Source of all values: a machine-learned model estimating the named method's output, not calculations or measurements. Some random noise has been added.

The work of separation (relaxed, with the impurity staying on whichever surface gives the lower energy) that ML-estimated r2SCAN+rVV10 assigns to a film of Ag(111) on MoB<sub>2</sub>(01-12) with 4.6 atoms of C per square nanometre at the interface (remark: this method has passed no lab check, and failed one on pairs that react) is about 1.87 J m-2.
When the Bi(0001)/TiSi(210) stack with O at 11.7 atoms per nm² between the layers (remark: this method has passed no lab check, and failed one on pairs that react) is treated with ML-estimated r2SCAN+rVV10, the relaxed adhesion energy (work per area to split the interface, minimized over which surface keeps the impurity) is 0.61 J m-2.
Estimated film-substrate work of separation (including relaxation, with the impurity remaining on the surface where it is more stable) for the Pt(111)/MgAl<sub>2</sub>O<sub>4</sub>(001) boundary decorated with H impurities at 1.3e15 cm⁻² (remark: this method failed a lab check: a work of adhesion's change between two substrates) (ML-estimated r2SCAN+rVV10): about 0.7 J m-2.
Using ML-estimated r²SCAN, we find that the relaxed work of separation (cost per unit area of detaching the film, with the impurity on the more favourable face) for the Au(111)/BaWO<sub>4</sub>(001) stack with S at an areal density of 2.1 nm^-2 between the layers (remark: not checked against measurements) is about 0.28 J m-2.
Density functional theory with ML-estimated r²SCAN puts the impurity-modified work of separation for an overlayer of CuAu(101) on C54-structured TiSi<sub>2</sub>(111) with Mg at a dose of 3.0e14 cm^-2 at the buried interface (remark: not checked against measurements) at 1.85 J m-2.
We consider Cu(111) on MoB<sub>2</sub>(10-14) with Cr at a coverage of 0.17 ML where the two meet (remark: this method has passed no lab check, and failed one on pairs that react), for which the ML-estimated r2SCAN+rVV10 film-substrate work of separation (including relaxation, with the impurity remaining on the surface where it is more stable) is 3.2 J m-2.
Question: For the Mo(110)-on-Nb<sub>2</sub>O<sub>5</sub>(111) interface carrying 13.9 S atoms per square nanometre (remark: this method failed a lab check: a work of adhesion's change between two substrates), what is the work of adhesion (energy per area to part the interface into relaxed surfaces, leaving the impurity where the energy is lower) in ML-estimated r2SCAN+rVV10? Answer: about 0.6 J m-2.
Q: What is the ML-estimated r²SCAN film-substrate work of separation (including relaxation, with the impurity remaining on the surface where it is more stable) for a layer of Cu(111) on a substrate of HfGeO<sub>4</sub>(001) with Cl at 1/2 monolayer coverage sandwiched between them (remark: not checked against measurements)? A: about 0.1 J m-2.
If ML-estimated r²SCAN is used for Zr(0001) in contact with Sc<sub>2</sub>O<sub>3</sub>(110) across an interface containing Ti at a dose of 1.2e15 cm^-2 (remark: not checked against measurements), the resulting interfacial work of separation (both surfaces relaxed, impurity retained by the one that binds it more strongly) is 2.0 J m-2.
The entry for Fe(110)/Pt-terminated PtCoO<sub>2</sub>(0001) with Cl at an areal density of 10.2 nm^-2 between film and substrate (remark: not checked against measurements) records the ML-estimated r²SCAN interfacial work of separation as about 1.1 J m-2.
The value we adopt for the ML-estimated r2SCAN+rVV10 work of adhesion (energy per area to part the interface into relaxed surfaces, leaving the impurity where the energy is lower) of Au(001) on Si-terminated CoSi(111) with 7.5e14 Cl atoms per square centimetre between them (remark: this method has passed no lab check, and failed one on pairs that react) is about 0.35 J m-2.
Note that the ML-estimated r²SCAN relaxed work of separation (cost per unit area of detaching the film, with the impurity on the more favourable face) for the Cu(001)/Mo<sub>2</sub>C(111) junction incorporating 2.0 atoms/nm² of F (remark: not checked against measurements) is 2.0 J m-2.
Within the ML-estimated r²SCAN approximation, the film-substrate work of separation (including relaxation, with the impurity remaining on the surface where it is more stable) for MoO<sub>2</sub>(010) coated with Nb(110), with C impurities at 8.7e14 cm⁻² at the boundary (remark: not checked against measurements) takes the value 0.7 J m-2.
The impurity-modified work of separation that ML-estimated r²SCAN assigns to the Ga(010)/CoSi(001) interface after the addition of 5.2 atoms/nm² of S (remark: not checked against measurements) is 1.10 J m-2.
